Estimates, from a fitted model

# ML-estimated energy gap [eV]; ML-estimated formation enthalpy [eV/atom]; ML-estimated highest phonon frequency [cm^-1]; ML-estimated low-frequency dielectric constant; ML-estimated bulk modulus K [GPa]
GdGa<sub>3</sub>Pb<sub>2</sub>O<sub>8</sub>: 3.60 -2.18 778 21 78
RbPbI<sub>2</sub>F: 2.33 -1.52 239 19 17.4
Sr<sub>2</sub>AsO<sub>4</sub>F: 5.61 -2.92 884 10 75
PbTe0.5Ag0.035Se0.315S0.15: 0.35 -0.41 77.1 290 44.1
AlBr: 2.06 -0.88 301 16 18.9
Tm<sub>2</sub>NiMnO<sub>6</sub>: 1.67 -2.88 651 17 189
Tb<sub>8</sub>TiSi<sub>2</sub>Ag<sub>4</sub>O<sub>20</sub>: 3.21 -3.06 891 18 137
MnH2C2N4 (Pnnm, orthorhombic): 4.20 -0.13 3397 6.3 37.2
CsNi<sub>0.4</sub>Zn<sub>0.6</sub>Cl<sub>3</sub> (No. 194): 3.75 -1.76 323 6.5 21.6
FeSe4Yb2: 1.18 -1.45 229 14 59
SrV<sub>2</sub>SeO<sub>8</sub>: 2.44 -2.24 984 12 55
CsNdZnSe<sub>3</sub>: 2.52 -1.63 226 11 25.3
BaCdSiS<sub>4</sub>: 3.74 -1.38 542 10 37.7
Ba2Sn: 0.66 -0.68 114 26 21.6
Cu<sub>1.79</sub>Zn<sub>0.21</sub>O: 2.07 -0.66 627 7.9 113
Al<sub>7</sub>Sb<sub>3</sub>P<sub>4</sub>: 1.79 -0.53 428 11 75
Bi<sub>2</sub>Te<sub>0.28</sub>S<sub>2.72</sub>: 0.78 -0.30 271 90 38.0
BaCuSeF<sub>0.9</sub>Cl<sub>0.1</sub>: 2.95 -2.19 276 12 57
Sn0.15Te0.2Se0.85Pb0.8: 0.19 -0.45 85.7 270 45.4
Ba<sub>2</sub>MgAs<sub>2</sub>: 1.18 -1.18 250 18 37.1
MnTc<sub>2</sub>O<sub>8</sub>: 2.09 -1.60 962 7.8 33.0
Li<sub>0.8</sub>Zn<sub>0.2</sub>Ge<sub>1.77</sub>Ga<sub>0.23</sub>N<sub>3</sub>: 3.57 -0.51 857 9 142
Cs<sub>2</sub>AgBi<sub>0.78</sub>Sb<sub>0.22</sub>Br<sub>6</sub>: 2.14 -1.25 184 13 23.5
Be0.94Co0.06Te: 2.32 -0.47 515 9 60
K0.99Rb0.01DySiS4: 3.53 -1.65 537 10 28.9
KLi<sub>0.4</sub>V<sub>2</sub>H<sub>0.6</sub>O<sub>6</sub>: 2.82 -2.29 1493 11 32.4
MgAl0.4Y0.6PO5: 7.78 -3.26 1148 7.9 122
GeS<sub>0.37</sub>Se<sub>0.63</sub>: 1.32 -0.31 288 21 38.3
NaSb(AsS<sub>3</sub>)<sub>2</sub>: 1.96 -0.39 415 21 21.0
CrB<sub>2</sub>SbO<sub>6</sub>: 2.83 -2.26 1274 10 118
AlBi(SeO3)3: 4.16 -1.41 906 16 38.6
Fe<sub>0.97</sub>Al<sub>0.03</sub>Br<sub>3</sub> (No. 148): 1.67 -0.70 302 7.8 15.2